Estimates, from a fitted model

Table. ML-estimated hardness [GPa].
MgSnP2 is 4.84
In0.9Sb0.1 is 0.59
Co2GeC is 6.5
BaEu2CuO5 is 6.8
Ti0.13Hf0.87B2 is 21.7
I30F18 is 0.99
Ti0.5Zr0.5B2 is 23.8
CDy2Co2Si2 is 7.1
Zr3MnNi2Ge3 is 7.9
GeLa3 is 1.40
P63cm HoMnI3 is 1.18
Sr2PrTaN4 is 7.5
HoAuPd4 is 4.03
Na2SiS3 is 1.47
AuI3 is 0.69
Si0.097Pt0.903 is 2.43